ML estimates for real and hypothetical materials (not calculations):

Calculations on CdIBr in R3m with ML-r2SCAN+rVV10 yield a hole effective mass of 1.38 m₀.

Calculations on the (10-11) facet of zirconium indium boride Zr2InB2 in P-6m2, hexagonal with ML-r2SCAN yield a surface formation energy of 2.02 J/m^2.

With ML-r2SCAN, we obtain for the (102) surface of NCu3Se4 in I-42m a meta-GGA (r2SCAN) adsorption energy for *H of -0.47 eV.

Calculations on the strontium protactinium selenide SrPa2Se5 in I4/mcm, tetragonal with ML-r2SCAN+rVV10 yield a shear modulus μ of 34.6 GPa.

With ML-HSE06, we obtain for amorphous Si49Al32Sr19 oxide (remark: a learned potential made the glass) a predicted band gap including tail states of 5.50 eV.

Calculations on a-Si0.44P0.37Ti0.19O2.19 with ML-r2SCAN (remark: a learned potential made the glass) yield a dielectric constant κ (static) of 5.99.

Calculations on a cubic YP(100) contact to rock-salt NiO(100) with ML-r2SCAN+rVV10 with HSE06 band edges (remark: this method failed a lab check) yield an electron injection barrier of 2.50 eV.

Calculations on Tc3B16Mo4Ru in Immm, orthorhombic with ML-r2SCAN, from the Fermi surface yield a mean intraband plasma frequency of 4.31 eV.